- AlS7Se2SrVY3 in P21/c: ML-r2SCANh (remark: without LO-TO splitting) top optical phonon 452 cm-1
- Au2Hg3S5 in Pa-3: ML-HSE06 hybrid DFT predicted band gap 0.4 eV
- amorphous Ho0.9Hf0.1O1.55 on 4H-SiC: ML-r2SCAN with hybrid band edges (remark: a learned potential made the glass; this method failed a lab check; 4f levels left out) electron barrier -0.1 eV
- N2OTi2 in Cmc21: ML-r2SCAN meta-GGA static permittivity 27
- Cd impurity in Mo at T = 450 K: ML-r2SCAN meta-GGA free energy of segregation to grain boundaries -1.0 eV
- Au(001) on V-ended V2AlC(0001) (211 MAX structure): ML-r2SCAN+rVV10 (remark: this method failed a lab check) work of separation 4.3 J/m²
- amorphous Sb42Ge20Te38: ML-r2SCAN+rVV10 (remark: a learned potential made the glass) density 5.8 g/cm³
- Y3CrCo2Si2 in Pmc21, (010) surface: ML-RPBE adsorption energy of S by RPBE -3.1 eV
- amorphous aluminum hafnium oxide (Al0.83Hf0.17O1.585): ML-r2SCAN+rVV10 (remark: a learned potential made the glass) density 4.6 g/cm³
- Sc impurity in Rh at T = 650 K: ML-r2SCAN meta-GGA free energy of segregation to grain boundaries -0.5 eV
- KTaO3/LaScO3 interface, pseudomorphic on SrZrO3(001): an ML model of a dielectric-dependent hybrid + spin-orbit coupling (remark: this method failed a lab check) electron barrier from the first layer into the second 2.4 eV
- amorphous In72Sb15Ge13 oxide: ML-r2SCAN+rVV10 (remark: a learned potential made the glass) density 6.5 g/cm³